Estimated by a model fitted to DFT

estimated r2SCAN+rVV10 predicts that P6/mmm AlB2(0001) on Fm-3m Cs2GeF6(111) (remark: this method failed a lab check: work of separation) has a W_sep of 0.31 J m⁻².
estimated r2SCAN+rVV10 gives cubic Ba₃SnO(110)/monoclinic Cu₂GeSe₃(010) (remark: this method failed a lab check: work of separation) a W_sep of 1.6 J m⁻².
estimated r2SCAN+rVV10 gives tetragonal ZnGa₂Te₄(100)/orthorhombic Ba₃P₄(110) a W_sep of 0.83 J m⁻².
estimated r2SCAN+rVV10 predicts that orthorhombic LaInO₃(001)/orthorhombic LaLuO₃(100) has a W_sep of 2.59 J m⁻².
estimated r2SCAN+rVV10 predicts that hexagonal PtSn(10-10)/hexagonal Zr(10-11) has a W_sep of 3.26 J m⁻².
estimated r2SCAN+rVV10 gives Sr(111) on Pd-ended PdCoO2(0001) (delafossite structure) (remark: this method has passed no lab check, and failed one on pairs that react) a W_sep of 2.93 J m⁻².
estimated r2SCAN+rVV10 predicts that orthorhombic CaAg(010)/hexagonal WN(0001) has a W_sep of 3.67 J m⁻².
estimated r2SCAN+rVV10 gives tetragonal In(001)/rhombohedral InF₃(11-20) (remark: this method failed a lab check: work of separation) a W_sep of 0.6 J m⁻².
estimated r2SCAN+rVV10 gives hexagonal Ta₄AlC₃(0001)/cubic HfW₂(110) a W_sep of 4.87 J m⁻².
estimated r2SCAN+rVV10 gives trigonal CaMg₂Sb₂(10-11)/tetragonal MgH₂(110) a W_sep of 0.52 J m⁻².
estimated r2SCAN+rVV10 gives orthorhombic CuSe₂(010)/rhombohedral CaCN₂(11-20) (remark: this method failed a lab check: work of separation) a W_sep of 0.38 J m⁻².
estimated r2SCAN+rVV10 gives R-3m NaN3(01-12) on Pnma GeS(100) a W_sep of 0.26 J m⁻².
estimated r2SCAN+rVV10 predicts that orthorhombic Pd₇Se₄(010)/HfO₂(100) (Pca2₁) (remark: this method failed a lab check: work of separation) has a W_sep of 0.97 J m⁻².
estimated r2SCAN+rVV10 predicts that TaN(10-11) (P-62m)/orthorhombic Ir₂Si(010) has a W_sep of 3.65 J m⁻².
estimated r2SCAN+rVV10 predicts that Ca(111) on CaO(001) (rock salt structure) (remark: this method failed a lab check: a work of adhesion's change between two substrates) has a W_sep of 0.58 J m⁻².
estimated r2SCAN+rVV10 gives tetragonal TaNi₂(110)/orthorhombic Cu₃Al(100) a W_sep of 4.08 J m⁻².
estimated r2SCAN+rVV10 gives I4/m Ti5Te4(100) on P63/mmc Cr2AlC(0001) a W_sep of 1.84 J m⁻².
estimated r2SCAN+rVV10 gives cubic YZn(111)/cubic PdAs₂(111) a W_sep of 3.74 J m⁻².
estimated r2SCAN+rVV10 predicts that monoclinic TaSb₂(001)/cubic CsBr(110) (remark: this method failed a lab check: work of separation) has a W_sep of 0.28 J m⁻².
estimated r2SCAN+rVV10 predicts that Ni(111) on Mo-ended Mo2B(001) (CuAl2 structure) (remark: this method has passed no lab check, and failed one on pairs that react) has a W_sep of 4.94 J m⁻².
estimated r2SCAN+rVV10 gives Nb(110) in contact with δ-MoN-type MoN(10−10) (remark: this method has passed no lab check, and failed one on pairs that react) a W_sep of 4.16 J m⁻².
estimated r2SCAN+rVV10 predicts that hexagonal Sc₂O₂S(0001)/orthorhombic GdGaO₃(110) has a W_sep of 1.21 J m⁻².
estimated r2SCAN+rVV10 gives tetragonal Ba₃SiO₅(112)/hexagonal NaO(10-10) a W_sep of 0.95 J m⁻².
estimated r2SCAN+rVV10 predicts that I-4 Ni3P(110) on Fm-3m LaSe(100) has a W_sep of 1.93 J m⁻².